Q: What does ML-r²SCAN give for orthorhombic Sc5Ge in Pbcm?
A: The universal anisotropy index is 0.32.

Task: estimate the ML-r²SCAN result for monoclinic Cu2YSiSeS3 in Cm.
Answer: universal anisotropy index 0.70

Task: estimate the ML-r2SCAN+rVV10 result for monoclinic C15H21BrO2 in P21.
Answer: universal anisotropy index 1.52

Task: estimate the ML-r²SCAN result for orthorhombic HfMg2ScIn5Pd3 in Amm2.
Answer: universal anisotropy index 0.46

Task: estimate the ML-r²SCAN result for BaSbO2F in P21/m.
Answer: universal anisotropy index 2.80

Q: What does ML-r²SCAN give for hexagonal La2Ir2SnGa in P-6m2?
A: The universal anisotropy index is 0.99.

Task: estimate the ML-r²SCAN result for CaSb4Te7 in P-3m1.
Answer: universal anisotropy index 1.22

Q: What does ML-r2SCAN+rVV10 give for rhombohedral CaTiSe3 in R-3?
A: The universal anisotropy index is 0.81.

Q: What does ML-r²SCAN give for tetragonal Ca2Pd4CuP3 in P-4m2?
A: The universal anisotropy index is 0.91.

Q: What does ML-r²SCAN give for rhombohedral MnFe2NiAl4 in R-3m?
A: The universal anisotropy index is 2.00.

Q: What does ML-r²SCAN give for tetragonal Zn2PdAl3 in P4/mmm?
A: The universal anisotropy index is 4.5.

Task: estimate the ML-r²SCAN result for trigonal Cs6Mg2Cd12Ge6O29 in P-3.
Answer: universal anisotropy index 0.203

Q: What does ML-r2SCAN+rVV10 give for monoclinic Cu2Se3S in C2/m?
A: The universal anisotropy index is 2.85.

Q: What does ML-r²SCAN give for monoclinic NbNiPd in C2/m?
A: The universal anisotropy index is 2.31.

Q: What does ML-r²SCAN give for tetragonal Ta4ReAu2 in I4/mmm?
A: The universal anisotropy index is 0.46.

Task: estimate the ML-r²SCAN result for triclinic Ca3Zn7Mg2 in P1.
Answer: universal anisotropy index 0.69